Calculated results with some random noise added

Crystal; Symmetry; Case; Theory; Remark; Result
α-quartz silicon(IV) oxide; -; (Oᵢ + Sn_Si) complex; approximate HSE06; -; binding energy of the complex (neutral pair from neutral constituents, positive means attraction) -0.55 eV
monoclinic hafnium(IV) oxide; P2₁/c; (S_O + Ca_Hf) complex; approximate HSE06; -; binding energy of the complex ((Ca_Hf-S_O)⁰ formed from Ca_Hf⁻² + S_O⁺², positive means attraction) 1.61 eV
hafnium zirconate (HfZrO₄); Pc; (V_O + Si_Hf) complex, an ordered alloy; approximate HSE06; some electrons of Si_Hf(-2) may be the host's own; binding energy of the complex ((Si_Hf-V_O)⁻² formed from Si_Hf⁻² + V_O⁰, positive means attraction) 1.01 eV
zinc monoxide (ZnO); -; (Hᵢ + Ag_Zn) complex; approximate HSE06; -; binding energy of the complex (E_F = E_v + E_g/2, positive means attraction) 1.08 eV
gallium mononitride (GaN); -; (V_N + Ge_Ga) complex; approximate HSE06; -; binding energy of the complex ((Ge_Ga-V_N)⁺² formed from Ge_Ga⁺¹ + V_N⁺¹, positive means attraction) -0.53 eV
bixbyite diindium trioxide; Ia-3; (V_In + Zr_In) complex; approximate HSE06; -; binding energy of the complex (n-type limit, E_F = E_c, positive means attraction) 1.43 eV
3C-carborundum; -; (B_Si + B_Si) complex; approximate HSE06; -; binding energy of the complex ((B_Si-B_Si)⁻² formed from B_Si⁻¹ + B_Si⁻¹, positive means attraction) -0.36 eV
indium gallium zinc oxide (InGaZnO₄); P2/m; (W_In + Sn_Ga) complex, an ordered alloy; approximate HSE06; "Sn_Ga–W_In(+3) can rearrange into a lower defect; Sn_Ga–W_In(+2) can rearrange into a lower defect"; (+3/+2) thermodynamic transition level above the valence band edge 2.19 eV
elemental silicon (Si); -; (Clᵢ + Ge_Si) complex; approximate HSE06; -; binding energy of the complex ((Ge_Si-Clᵢ)⁺¹ formed from Ge_Si⁰ + Clᵢ⁺¹, positive means attraction) 0 eV